# Values estimated by a neural network (not first-principles results)

ML-DFT-r2SCAN predicts that Ca2AlCu6O9 [Cm] has a predicted band gap of 0.00 eV.
ML-DFT-r2SCAN predicts that Ag2CsTe2 [Cmmm, no. 65] has a predicted band gap of 0.00 eV.
ML-DFT-HSE06 gives BrGdLi2O3Pb [Cm, no. 8] a predicted band gap of 3.91 eV.
ML-DFT-HSE06 gives melt-quenched amorphous Si0.81Y0.19O1.607N0.199 (remark: a learned potential made the glass) a predicted bandgap with tail states of 5.04 eV.
an ML model of a dielectric-dependent hybrid + spin-orbit coupling gives the Sr0.5Pb0.5Sn0.75Ti0.25O3/Sr0.5Ca0.5Zr0.75Ti0.25O3 heterojunction on a (001) Sr0.5Pb0.5ZrO3 substrate (remark: this method failed a lab check) a conduction band offset of Sr0.5Ca0.5Zr0.75Ti0.25O3 with respect to Sr0.5Pb0.5Sn0.75Ti0.25O3 of -0.01 eV.
ML-r2SCAN+rVV10 predicts that B2CaGe2O8 [P-1, no. 2] has a predicted band gap of 4.70 eV.
ML-r2SCAN+rVV10 with HSE06 band edges gives P on S's site in Cu2WS4 [I-42m] (in the growth that favours it most) (remark: further charges may be stable) a midgap formation energy of 2.17 eV.
ML-DFT-r2SCAN predicts that PrB2C2 [P4/mbm] has a room-temperature resistivity of 15.9 μΩ-cm.
ML-DFT-r2SCAN gives Zr3PtIrCoAl3 [P-6] a shear elastic modulus of 69 GPa.
ML-DFT-r2SCAN gives B4Co3Mo3 [Amm2, no. 38] a bulk modulus B0 of 310 GPa.
ML-PBEsol + spin-orbit coupling gives CTi [Fm-3m, no. 225] a room-temperature resistivity of 12.1 μΩ-cm.
ML-DFT-r2SCAN gives the (210) facet of ordered Ba0.4Sr0.1Ca0.5 [Fm-3m, no. 225] a surface energy σ of 0.41 J m-2.
ML-r2SCAN+rVV10 predicts that C9H15InNO7P2 [C2/c, no. 15] has an effective mass of electrons of 6.3 m_e.
an ML model of a dielectric-dependent hybrid + spin-orbit coupling predicts that the SrZr0.25Sn0.75O3/Ba0.5Sr0.5TiO3 heterojunction on a (001) PrScO3 substrate (remark: this method failed a lab check) has a conduction band offset of Ba0.5Sr0.5TiO3 with respect to SrZr0.25Sn0.75O3 of -1.25 eV.
ML-DFT-r2SCAN gives ordered Zn1.25Hg3.75Co [Cmmm, no. 65] a bulk modulus B0 of 63 GPa.
ML-RPBE predicts that the (104) facet of AuGa8Mg2 [P4/mmm, no. 123] has a RPBE adsorption energy of CO of -0.31 eV.
ML-DFT-r2SCAN gives a neutral potassium monovacancy in Cl3F2K2Sb [P2_12_12_1, no. 19] (K-rich regime) an energy of formation of 5.31 eV.
ML-r2SCAN with HSE06's shift gives melt-quenched amorphous Sb34As9S40Se17 (remark: a learned potential made the glass; this method failed a lab check) a predicted Tauc gap of 1.61 eV.
ML-DFT-r2SCAN gives KN2Na2Sc [P31m, no. 157] a predicted band gap of 1.52 eV.
ML-r2SCAN+U predicts that Ca6AlCr3Ti6O24 [C2/c] has a shear elastic modulus of 101 GPa.
ML-r2SCAN+rVV10 predicts that In2O2ICl [I-42d] has a shear elastic modulus of 20.7 GPa.
ML-r2SCAN+rVV10 predicts that melt-quenched amorphous Ge31As6Se63 (remark: a learned potential made the glass) has a density of 4.24 g/cm3.
ML-r2SCAN+rVV10 predicts that amorphous As13Ge11Sb8Se68 (remark: a learned potential made the glass) has a density of 4.45 g/cm3.
ML-DFT-r2SCAN predicts that the (100) facet of CdMg24S32Zn7 [P-43m, no. 215] has a surface energy σ of 0.85 J m-2.
ML-DFT-r2SCAN predicts that amorphous Co31P25Ni39B5 (remark: a learned potential made the glass) has a formation energy of -0.25 eV atom⁻¹.
ML-r2SCAN with HSE06's shift predicts that melt-quenched amorphous 43.9Al2O3-18.7La2O3-37.4HfO2 (mol%) (remark: a learned potential made the glass; this method failed a lab check) has a predicted Tauc gap of 5.90 eV.
an ML model of a learned potential gives amorphous Si11Te89 a density of 5.35 g/cm3.
ML-DFT-r2SCAN gives a-Zr58P27Cu15 (remark: a learned potential made the glass) a formation energy of -0.76 eV atom⁻¹.
ML-DFT-r2SCAN predicts that Ag2CMn3Si3 [P6_3/mcm, no. 193] has a predicted band gap of 0.00 eV.
ML-r2SCAN+U predicts that a neutral oxygen monovacancy in Mo16O64SiZr7 [C2/m, no. 12] (O-rich regime) has an energy of formation of 3.57 eV.
ML-DFT-r2SCAN predicts that H2PdC2 [P-3m1, no. 164] has an effective mass of electrons of 0.45 m_e.
ML-r2SCAN+rVV10 gives melt-quenched amorphous 84Al2O3·16B2O3 (remark: a learned potential made the glass) a formation energy of -3.11 eV atom⁻¹.